rhombohedral B₆P(01-12) on cubic Tm₂O₃(110); ML-r²SCAN+rVV10 with HSE06 band edges (remark: 4f levels left out); valence band offset of the film with respect to the substrate: 2.51 eV
hexagonal YSF(10-10) on cubic PbSe(110); ML-r²SCAN+rVV10 with HSE06 band edges; valence band offset of the film with respect to the substrate: -2.06 eV
cubic CdSe(110) on orthorhombic CaTiO₃(010); ML-r²SCAN+rVV10 with HSE06 band edges; valence band offset of the film with respect to the substrate: 2.11 eV
Cmcm La3TaO7(110) on I23 Bi12GeO20(110); ML-r²SCAN+rVV10 with HSE06 band edges; valence band offset of the film with respect to the substrate: -0.05 eV
rhombohedral GeTe(11-20) on tetragonal NdOCl(001); ML-r²SCAN+rVV10 with HSE06 band edges (remark: 4f levels left out); valence band offset of the film with respect to the substrate: 3.21 eV
orthorhombic BiInO₃(010) on cubic Ge(100); ML-r²SCAN+rVV10 with HSE06 band edges; valence band offset of the film with respect to the substrate: -2.50 eV
F-43m YPtSb(110) on I41/a SrAu2O4(110); ML-r²SCAN+rVV10 with HSE06 band edges; valence band offset of the film with respect to the substrate: 2.23 eV
orthorhombic Ca₂Si(001) on cubic CdS(110); ML-r²SCAN+rVV10 with HSE06 band edges; valence band offset of the film with respect to the substrate: 1.99 eV